ML estimates for known or invented materials:

α2-Ti3Al (10-10) on L12 Ni3Si (100)
functional: ML-r2SCAN+rVV10
remark: this method failed a lab check
work of separation: 5.52 J/m²

yttrium scandium cadmium selenide YScCdSe4 in Fd-3m
functional: ML-r2SCAN+rVV10
mean lattice thermal conductivity with one isotope of each element at 300 K by the Boltzmann equation in r2SCAN: 3.7 W/(m K)

amorphous Fe–W–B alloy (64 at.% Fe, 10 at.% W and 26 at.% B)
functional: ML-r²SCAN
remark: a learned potential made the glass
density: 8.99 g/cm³

In2Al2Sc5SrSi4 in R-3m
functional: ML-r²SCAN
plasma frequency: 2.77 eV

Fr2Nb2AlI3Br18 in P1
functional: ML-r2SCAN+rVV10
formation energy: -1.01 eV/atom

CuTiP2O8 in P1
functional: ML-r²SCAN
formation energy: -2.35 eV/atom

BaC4O4 in I4/mcm
functional: ML-r²SCAN
electronic permittivity by r2SCAN: 3.15

rubidium lithium aluminum fluoride Rb2LiAlF6 in Fm-3m
functional: ML-GW (G0W0 from r2SCAN)
estimated band gap: 11.26 eV